# Approximate values from a learned model for possibly hypothetical materials (not calculations)

compound; symmetry; method; remark; result
PtCu5La6; Immm; ML-r²SCAN; -; predicted band gap with spin-orbit coupling 0.0 eV
amorphous Si50N12H26O12 at 2.369 g/cm³; -; ML-r2SCAN+rVV10; "a learned potential made the glass; the potential biases the coordination"; mean coordination 4